# Approximate values from a learned model for materials that may not exist (not calculations)

With ML-r2SCAN, we obtain for Ni9 Sn8 Zr8 in F-43m, #216 a κ_min of 0.90 W/m·K.
With ML-r2SCAN, we obtain for Ba3 Nd7 Pt2 Rh14 Sb14 in Cmmm, #65 (remark: probably metallic, and in good metals electrons carry most of the heat) a κ_min of 0.586 W/m·K.
Calculations on Ca8CuFe2 in C2/m with ML-r2SCAN (remark: probably metallic, and in good metals electrons carry most of the heat) yield a κ_min of 0.462 W/m·K.
Calculations on Cl3 Na1 O8 in P21, #4 with ML-r2SCAN yield a κ_min of 0.573 W/m·K.
With ML-r2SCAN, we obtain for Au9 Fe1 Pd2 in Ia-3d, #230 (remark: probably metallic, and in good metals electrons carry most of the heat) a κ_min of 0.500 W/m·K.
With ML-r2SCAN, we obtain for Ga7 Mo1 Ta1 in R-3c, #167 (remark: probably metallic, and in good metals electrons carry most of the heat) a κ_min of 0.94 W/m·K.
Calculations on Ag3MnFe2S6 in C2/m with ML-r2SCAN (remark: probably metallic, and in good metals electrons carry most of the heat) yield a κ_min of 0.593 W/m·K.
With ML-r2SCAN, we obtain for Lu2PdO4 in P21/c a κ_min of 0.99 W/m·K.
With ML-r2SCAN, we obtain for Cs1 O19 P5 Sn3 in Cm, #8 a κ_min of 1.15 W/m·K.
With ML-r2SCAN, we obtain for Al1 Ca2 Fe3 Ir5 V6 in C2/m, #12 (remark: probably metallic, and in good metals electrons carry most of the heat) a κ_min of 0.90 W/m·K.
With ML-r2SCAN+U, we obtain for Ge1 Mn3 O10 Pd1 Zn2 in P21/c, #14 a κ_min of 1.46 W/m·K.
Calculations on Co4 Ni1 Pd9 Te3 in P4mm, #99 with ML-r2SCAN (remark: probably metallic, and in good metals electrons carry most of the heat) yield a κ_min of 0.710 W/m·K.
Calculations on Rh5 Ru4 in R-3m, #166 with ML-r2SCAN (remark: probably metallic, and in good metals electrons carry most of the heat) yield a κ_min of 1.39 W/m·K.
Calculations on Ga2 Hf3 Zn4 in C2/m, #12 with ML-r2SCAN (remark: probably metallic, and in good metals electrons carry most of the heat) yield a κ_min of 0.91 W/m·K.
With ML-r2SCAN, we obtain for Ag1 C1 Hf1 Ti1 in R3m, #160 (remark: probably metallic, and in good metals electrons carry most of the heat) a κ_min of 0.90 W/m·K.
With ML-r2SCAN, we obtain for Ga7 Ni5 Sc1 in Imm2, #44 (remark: probably metallic, and in good metals electrons carry most of the heat) a κ_min of 1.14 W/m·K.
Calculations on As1 Te4 Y5 in I4/mmm, #139 with ML-r2SCAN+rVV10 (remark: probably metallic, and in good metals electrons carry most of the heat) yield a κ_min of 0.548 W/m·K.
Calculations on O4 Sr2 W1 in Pbca, #61 with ML-r2SCAN+U yield a κ_min of 1.03 W/m·K.
Calculations on FeBi4 in R-3m with ML-r2SCAN+rVV10 (remark: probably metallic, and in good metals electrons carry most of the heat) yield a κ_min of 0.257 W/m·K.
Calculations on As1 Ce1 O1 Ti1 in R-3m, #166 with ML-r2SCAN (remark: probably metallic, and in good metals electrons carry most of the heat) yield a κ_min of 0.90 W/m·K.
With ML-r2SCAN, we obtain for Al1 Au4 Ba2 Fe4 Ga3 Ge2 in Pma2, #28 (remark: probably metallic, and in good metals electrons carry most of the heat) a κ_min of 0.571 W/m·K.
With ML-r2SCAN, we obtain for Ag1 O1 Tl3 in P4/nmm, #129 (remark: probably metallic, and in good metals electrons carry most of the heat) a κ_min of 0.297 W/m·K.
Calculations on Ba10 Ir2 Sc3 Sn9 in Imm2, #44 with ML-r2SCAN (remark: probably metallic, and in good metals electrons carry most of the heat) yield a κ_min of 0.338 W/m·K.
With ML-r2SCAN, we obtain for Ba1 Sr2 Y2 Zn6 in P-6m2, #187 (remark: probably metallic, and in good metals electrons carry most of the heat) a κ_min of 0.435 W/m·K.